Values estimated by a neural network for materials that may not exist (not simulated directly)

When amorphous Si0.6Ca0.4O1.6 on SiGe is calculated with ML-r²SCAN with hybrid band edges (remark: a learned potential made the glass; this method failed a lab check), the electron barrier height is 2.86 eV.
We ran ML-r²SCAN with hybrid band edges on an a-Si<sub>0.9</sub>P<sub>0.1</sub>O<sub>2.05</sub> gate dielectric on Si (remark: a learned potential made the glass; this method failed a lab check) and found that its electron barrier height is 3.18 eV.
We ran ML-r²SCAN with hybrid band edges on an a-Al<sub>0.6</sub>Ho<sub>0.4</sub>O<sub>1.5</sub> gate dielectric on WS<sub>2</sub> monolayer (remark: a learned potential made the glass; this method failed a lab check; 4f levels left out) and found that its electron barrier height is 2.52 eV.
We ran ML-r²SCAN with hybrid band edges on an a-Ho<sub>0.8</sub>Ti<sub>0.2</sub>O<sub>1.37</sub>N<sub>0.15</sub> gate dielectric on GaN (remark: a learned potential made the glass; this method failed a lab check; 4f levels left out) and found that its electron barrier height is 1.31 eV.
We ran ML-r²SCAN with hybrid band edges on an a-Y<sub>0.8</sub>La<sub>0.2</sub>O<sub>1.5</sub> gate dielectric on 4H-SiC (remark: a learned potential made the glass; this method failed a lab check) and found that its electron barrier height is -0.10 eV.
When an a-Tm<sub>0.6</sub>Er<sub>0.4</sub>O<sub>1.5</sub> gate dielectric on SiGe is calculated with ML-r²SCAN with hybrid band edges (remark: a learned potential made the glass; this method failed a lab check; 4f levels left out), the electron barrier height is 2.05 eV.
When an a-Y<sub>0.6</sub>Ge<sub>0.4</sub>O<sub>1.7</sub> gate dielectric on MoS<sub>2</sub> monolayer is calculated with ML-r²SCAN with hybrid band edges (remark: a learned potential made the glass; this method failed a lab check), the electron barrier height is 2.35 eV.
We ran ML-r²SCAN with hybrid band edges on an a-Ta<sub>0.9</sub>Hf<sub>0.1</sub>O<sub>2.45</sub> gate dielectric on GaAs (remark: a learned potential made the glass; this method failed a lab check) and found that its electron barrier height is 1.19 eV.
When amorphous Sm0.7B0.3O1.5 on SiGe is calculated with ML-r²SCAN with hybrid band edges (remark: a learned potential made the glass; this method failed a lab check; 4f levels left out), the electron barrier height is 2.40 eV.
We ran ML-r²SCAN with hybrid band edges on an a-Al<sub>0.8</sub>Dy<sub>0.2</sub>O<sub>1.5</sub> gate dielectric on WSe<sub>2</sub> monolayer (remark: a learned potential made the glass; this method failed a lab check; 4f levels left out) and found that its electron barrier height is 1.72 eV.
We ran ML-r²SCAN with hybrid band edges on an a-Ti<sub>0.7</sub>Si<sub>0.3</sub>O<sub>1.45</sub>N<sub>0.36</sub> gate dielectric on GaN (remark: a learned potential made the glass; this method failed a lab check) and found that its electron barrier height is 0.86 eV.
When an a-Ta<sub>0.8</sub>Ge<sub>0.2</sub>O<sub>1.6</sub> gate dielectric on GaN is calculated with ML-r²SCAN with hybrid band edges (remark: a learned potential made the glass; this method failed a lab check), the electron barrier height is 1.23 eV.
We ran ML-r²SCAN with hybrid band edges on amorphous Zr0.9P0.1O2.05 on Si (remark: a learned potential made the glass; this method failed a lab check) and found that its electron barrier height is 1.28 eV.
We ran ML-r²SCAN with hybrid band edges on an a-Ho<sub>0.7</sub>Hf<sub>0.3</sub>O<sub>1.65</sub> gate dielectric on WSe<sub>2</sub> monolayer (remark: a learned potential made the glass; this method failed a lab check; 4f levels left out) and found that its electron barrier height is 2.49 eV.
When an a-Ba<sub>0.7</sub>Sc<sub>0.3</sub>O<sub>1.59</sub>N<sub>0.18</sub> gate dielectric on GaN is calculated with ML-r²SCAN with hybrid band edges (remark: a learned potential made the glass; this method failed a lab check), the electron barrier height is 1.31 eV.
When an a-Hf<sub>0.7</sub>Zr<sub>0.3</sub>O<sub>2</sub> gate dielectric on WS<sub>2</sub> monolayer is calculated with ML-r²SCAN with hybrid band edges (remark: a learned potential made the glass; this method failed a lab check), the electron barrier height is 1.74 eV.
When an a-Al<sub>0.8</sub>Sc<sub>0.2</sub>O<sub>1.29</sub>N<sub>0.14</sub> gate dielectric on WS<sub>2</sub> monolayer is calculated with ML-r²SCAN with hybrid band edges (remark: a learned potential made the glass; this method failed a lab check), the electron barrier height is 1.98 eV.
We ran ML-r²SCAN with hybrid band edges on amorphous B0.6Y0.4O1.5 on monolayer MoS2 (remark: a learned potential made the glass; this method failed a lab check) and found that its electron barrier height is 3.25 eV.
We ran ML-r²SCAN with hybrid band edges on an a-La<sub>0.6</sub>P<sub>0.4</sub>O<sub>1.16</sub>N<sub>0.5</sub> gate dielectric on GaN (remark: a learned potential made the glass; this method failed a lab check) and found that its electron barrier height is 2.17 eV.
When an a-Nb<sub>0.9</sub>Hf<sub>0.1</sub>O<sub>2.1</sub>N<sub>0.23</sub> gate dielectric on GaN is calculated with ML-r²SCAN with hybrid band edges (remark: a learned potential made the glass; this method failed a lab check), the electron barrier height is 0.60 eV.
We ran ML-r²SCAN with hybrid band edges on an a-Lu<sub>2</sub>O<sub>3</sub> gate dielectric on MoSe<sub>2</sub> monolayer (remark: a learned potential made the glass; this method failed a lab check) and found that its electron barrier height is 2.72 eV.
We ran ML-r²SCAN with hybrid band edges on an a-Dy<sub>0.9</sub>Si<sub>0.1</sub>O<sub>1.55</sub> gate dielectric on GaN (remark: a learned potential made the glass; this method failed a lab check; 4f levels left out) and found that its electron barrier height is 1.62 eV.
We ran ML-r²SCAN with hybrid band edges on an a-Ho<sub>0.7</sub>Ti<sub>0.3</sub>O<sub>1.65</sub> gate dielectric on 4H-SiC (remark: a learned potential made the glass; this method failed a lab check; 4f levels left out) and found that its electron barrier height is 0.02 eV.
When an a-Be<sub>0.7</sub>Zr<sub>0.3</sub>O<sub>1.3</sub> gate dielectric on GaN is calculated with ML-r²SCAN with hybrid band edges (remark: a learned potential made the glass; this method failed a lab check), the electron barrier height is 2.09 eV.